According to ML-r2SCAN, the (11-1) NaGd(CO₃)₂ surface (C2/c, #15) has an E_vac − E_VBM of 6.5 eV.

At the ML-r2SCAN level, the (10-12) surface of K3I2Br (P-3m1) shows an E_vac − E_VBM of 5.9 eV.

According to ML-r2SCAN, the (101) Ra₃OsO₅ surface (I4/mcm, #140) has an E_vac − E_VBM of 2.4 eV.

At the ML-r2SCAN level, the (111) surface of Ca2PbO4 (Pbam) shows an E_vac − E_VBM of 5.1 eV.

At the ML-r2SCAN+rVV10 level, the (10-11) SrMg₂As₂ surface (P-3m1, #164) shows an E_vac − E_VBM of 4.0 eV.

At the ML-r2SCAN+D4 level, the (100) surface of UO2(SO4) (P-1) shows an E_vac − E_VBM of 8.8 eV.

According to ML-r2SCAN+rVV10, the (001) surface of C6H18B10O2 (P-1) has an E_vac − E_VBM of 6.7 eV.

According to ML-r2SCAN, the (010) Li₃LaI₆ surface (C2/m, #12) has an E_vac − E_VBM of 6.7 eV.

According to ML-r2SCAN+rVV10, the (100) Sn₆Hf₅S₁₆ surface (I4/mmm, #139) has an E_vac − E_VBM of 5.2 eV.

According to ML-r2SCAN+rVV10, the (001) matlockite-type CeOBr surface has an E_vac − E_VBM of 4.8 eV.

At the ML-r2SCAN level, the (100) Ca₂TaN₃ surface (Cmc2₁, #36) shows an E_vac − E_VBM of 3.1 eV.

At the ML-r2SCAN level, the (001) surface of Na4Cu2S3 (I41/a) shows an E_vac − E_VBM of 4.0 eV.

At the ML-r2SCAN+rVV10 level, the (110) Sn₄SiSe₆ surface (Cc, #9) shows an E_vac − E_VBM of 5.1 eV.

At the ML-r2SCAN level, the (101) Mg₂Si₂As₃P surface (C2, #5) shows an E_vac − E_VBM of 5.4 eV.

At the ML-r2SCAN+rVV10 level, the (100) K₂SnS₂ surface (Pbcn, #60) shows an E_vac − E_VBM of 4.0 eV.

At the ML-r2SCAN level, the (11-1) TlCaB₅S₁₀ surface (P2₁/c, #14) shows an E_vac − E_VBM of 5.6 eV.

According to ML-r2SCAN, the (11-3) surface of BaGe2NbN5 (P21/c) has an E_vac − E_VBM of 4.6 eV.

According to ML-r2SCAN+U, the (121) BeFe₂O₄ surface (Pnma, #62) has an E_vac − E_VBM of 6.4 eV.

At the ML-r2SCAN level, the (100) AgMg₂InS₄ surface (Pmn2₁, #31) shows an E_vac − E_VBM of 6.3 eV.

At the ML-r2SCAN level, the (112) GaPO₄ surface (Cmcm, #63) shows an E_vac − E_VBM of 8.3 eV.

According to ML-r2SCAN, the (10-1) RbIn₃Pb₄F₁₆ surface (Cc, #9) has an E_vac − E_VBM of 6.5 eV.

According to ML-r2SCAN, the (103) Sb₄Ta₂O₁₁ surface (P-1, #2) has an E_vac − E_VBM of 6.0 eV.

According to ML-r2SCAN, the (110) LiAlSe₂ surface (I-42d, #122) has an E_vac − E_VBM of 6.4 eV.

According to ML-r2SCAN, the (010) Sr₂GaGe₃Se₄S₃ surface (P1, #1) has an E_vac − E_VBM of 5.1 eV.